Compound	Space group	Case	Functional	Remark	Result
La2CaGeO6	P21/c	at 300 K	ML-r2SCAN+U	-	phononic part of the thermal conductivity 3.49 W/m-K
Ag3AsO4	No. 15	-	ML-DFT (r2SCAN)	-	electron effective mass me* along the c direction 0.43 m0
AgNb3O9	C2221	-	ML-DFT (r2SCAN)	-	transverse elastic wave velocity vt 3.18 km s⁻¹
Ba6(BP4O16)(PO4)	No. 2	at 300 K	ML-DFT (r2SCAN)	-	κL at 100 nm grain size 0.72 W/m-K
FrLaTa2O7	No. 123	-	ML-DFT (r2SCAN)	-	energy offset between the first and second valence bands 0.000 eV
R-3m CdCN2(01-12) on Ia-3 Mg3P2(100)	-	-	ML-r2SCAN+rVV10	-	d_min (film–substrate) 2.04 Å
non-crystalline Se41As36Te17Ge6	-	-	ML-r2SCAN+rVV10	a learned potential made the glass	average atomic coordination 2.5
Al2B2SeSO4	No. 2	-	ML-DFT (r2SCAN)	-	minimum lattice thermal conductivity κ_min 1.06 W/m-K
C8H24F6N7NiP	No. 2	-	ML-hybrid DFT (HSE06)	-	estimated direct band gap 4.43 eV
Bi2Sb4Te4AsSe7	No. 225	-	ML-rev-vdW-DF2	-	mean atomic volume 29.0 Å³ per atom
AcTe2	No. 129	(100)-oriented surface	ML-r2SCAN+rVV10	-	directionally averaged tensile surface stress 0.67 N/m
GaP0.1875As0.8125/In0.0625Al0.875Ga0.0625As interface on a (001) Si substrate	-	-	ML-HSE06+SOC	-	estimated Eg(first layer) 1.37 eV
HfTaLa4	No. 12	-	ML-r2SCAN+rVV10	-	bare Drude plasma energy 3.19 eV
W2Be2C3	No. 166	-	ML-DFT (r2SCAN)	-	bulk modulus (K) 302 GPa
Sc5Zr3N8	R-3m	-	ML-DFT (PBEsol)	-	Young modulus 431 GPa
non-crystalline Si0.49H0.51 (mass density 2.134 g cm⁻³)	-	-	ML-r2SCAN+rVV10	a learned potential made the glass; the potential biases the coordination	average atomic coordination 4.1